# Surrogate-model predictions for known or invented materials

| formula | symmetry | case | theory | γ_surf [J/m2] |
|---|---|---|---|---|
| CaWN2 | P63/mmc | (11-20) surface | ML-r2SCAN+rVV10 | 2.5 |
| Pd3Sb | Pmmn | (001) surface | ML-DFT (r2SCAN) | 1.0 |
| orthorhombic BaTl2I4(110) surface | Cmmm, No. 65 | - | ML-r2SCAN+rVV10 | 0.2 |
| hexagonal Mg2B3C3(20-23) surface | P63/mcm, No. 193 | - | ML-DFT-LDA | 1.9 |
| triclinic PtPdS2Cl4(1-21) surface | P-1, No. 2 | - | ML-DFT (r2SCAN) | 0.2 |
| CdLu22SnO32 | P-42m | (001) surface | ML-r2SCAN+rVV10 | 1.2 |
| monoclinic ZnCu3Ni6(001) surface | Cm, No. 8 | - | ML-DFT (r2SCAN) | 1.9 |
| orthorhombic SnPt2CaO6(100) surface | Amm2, No. 38 | - | ML-DFT (r2SCAN) | 1.0 |
| monoclinic Sc2Y4NaCsO10(20-1) surface | C2/m, No. 12 | - | ML-r2SCAN+rVV10 | 0.8 |
| triclinic Y2Sr3O6(001) surface | P-1, No. 2 | - | ML-r2SCAN+rVV10 | 1.0 |
| monoclinic Bi2YNa3Se3S3(13-2) surface | C2/m, No. 12 | - | ML-r2SCAN+rVV10 | 0.5 |
| Ho5Os2S2 | Cmcm | (041) surface | ML-DFT (r2SCAN) | 1.0 |
| hexagonal AuSnDy(11-21) surface | P-62m, No. 189 | - | ML-DFT (r2SCAN) | 0.9 |
| rhombohedral Pd3CuCa2(10-11) surface | R-3m, No. 166 | - | ML-DFT (r2SCAN) | 1.2 |
| rhombohedral Co8Zr3Y(20-25) surface | R3m, No. 160 | - | ML-DFT (r2SCAN) | 2.2 |
| SiNb2O6 | P42/mnm | (210) surface | ML-DFT (r2SCAN) | 1.0 |
| monoclinic Er3AlPd4(10-1) surface | Pm, No. 6 | - | ML-DFT (r2SCAN) | 1.4 |
| cubic In4CuPt3(110) surface | Im-3m, No. 229 | - | ML-DFT (r2SCAN) | 0.7 |
| orthorhombic Cu3BaSi(100) surface | Pmma, No. 51 | - | ML-DFT (r2SCAN) | 0.9 |
| cubic HgSc3N(210) surface | Pm-3m, No. 221 | - | ML-DFT (r2SCAN) | 1.9 |
| CaLaCuSeS2 | Cmcm | (131) surface | ML-DFT (r2SCAN) | 0.5 |
| orthorhombic RbGe(102) surface | P212121, No. 19 | - | ML-DFT (r2SCAN) | 0.2 |
| BAsH4 | Pmn21 | (012) surface | ML-r2SCAN+rVV10 | 0.1 |
| La3Eu5In10Fe2Pt | P2/m | (111) surface | ML-DFT (PBEsol) | 0.9 |
| monoclinic Ru2Tb5V5(40-1) surface | C2/m, No. 12 | - | ML-DFT (r2SCAN) | 1.3 |
| Sr3Ca3Si8Ni8 | P63/mcm | (10-10) surface | ML-DFT (r2SCAN) | 1.2 |
| CeAu2Si4 | Pnma | (201) surface | ML-DFT (r2SCAN) | 1.0 |
| monoclinic Mg4ZnSe5(010) surface | P21, No. 4 | - | ML-r2SCAN+rVV10 | 0.5 |
| orthorhombic Sn2Ge2Te2SeS(010) surface | Pmc21, No. 26 | - | ML-r2SCAN+rVV10 | 0.3 |
| orthorhombic In2AuMg(170) surface | Cmcm, No. 63 | - | ML-DFT (r2SCAN) | 0.6 |
| orthorhombic Tc2WMn(102) surface | Pmmn, No. 59 | - | ML-DFT (r2SCAN) | 2.9 |
| rhombohedral Dy14Br3Cl3O18(0001) surface | R3, No. 146 | - | ML-DFT (r2SCAN) | 0.1 |